Estimates, from a fitted model

ML-estimated lattice constant c [angstroms]
BaPr0.95Nd0.05Co2O6 (P4/mmm) = 8.21
Co0.98Hg0.02Cl2 (R-3m) = 18.25
CuOSSb (P4/nmm) = 9.36
P3Ti4Yb2 (P-62m) = 4.482
Be0.96Sb0.04 (P63/mmc) = 5.99
Mn2.15Ir3.5Os1.5B2 (P4/mbm) = 3.434
Ba5Bi5Nd4 (P4nc) = 11.14
CsGe3O25P6Si2 (P-31c) = 11.04